Machine-learning estimates, not calculations

ML-predicted HSE predicts that the P–Li complex (P<sub>W</sub>–Li<sub>W</sub>) in 2H-WS<sub>2</sub> (remark: shallow levels aren't counted) has a (2-/3-) triple acceptor level above the valence band of 1.17 eV.
ML-estimated HSE gives the C–Ti complex (C<sub>i</sub>–Ti<sub>Al</sub>) in AlN a binding energy E<sub>b</sub> (Fermi level in the middle of the gap, energy released on pairing) of 0.9 eV.
ML-HSE predicts that the Li–Zr complex (Li<sub>i</sub>–Zr<sub>Mg</sub>) in MgO has a binding energy E<sub>b</sub> (Fermi level in the middle of the gap, energy released on pairing) of -0.87 eV.
surrogate HSE predicts that Se on O's site next to interstitial O in beta-Ga2O3 (C2/m) (remark: shallow levels aren't counted) has a (4+/2+) transition level below the conduction band of 3.3 eV.
ML-estimated HSE gives the Ca–Be complex (Ca<sub>Zr</sub>–Be<sub>Zr</sub>) in zircon-type ZrSiO<sub>4</sub> a binding energy E<sub>b</sub> ((Be<sub>Zr</sub>-Ca<sub>Zr</sub>)<sup>2-</sup> formed from Be<sub>Zr</sub><sup>0</sup> + Ca<sub>Zr</sub><sup>2-</sup>, energy released on pairing) of 1.01 eV.
estimated HSE predicts that the S–C complex (S<sub>O</sub>–C<sub>O</sub>) in α-Al<sub>2</sub>O<sub>3</sub> has a binding energy E<sub>b</sub> ((C<sub>O</sub>-S<sub>O</sub>)<sup>0</sup> formed from C<sub>O</sub><sup>0</sup> + S<sub>O</sub><sup>0</sup>, energy released on pairing) of 1.26 eV.
surrogate HSE predicts that the Re–C complex (Re<sub>B</sub>–C<sub>N</sub>) in c-BN has a binding energy E<sub>b</sub> ((C<sub>N</sub>-Re<sub>B</sub>)<sup>+</sup> formed from C<sub>N</sub><sup>-</sup> + Re<sub>B</sub><sup>2+</sup>, energy released on pairing) of 2.44 eV.
surrogate HSE gives the Ni–Mo complex (Ni<sub>i</sub>–Mo<sub>Y</sub>) in bixbyite Y<sub>2</sub>O<sub>3</sub> a binding energy E<sub>b</sub> ((Mo<sub>Y</sub>-Ni<sub>i</sub>)<sup>3-</sup> formed from Mo<sub>Y</sub><sup>2-</sup> + Ni<sub>i</sub><sup>-</sup>, energy released on pairing) of 1.02 eV.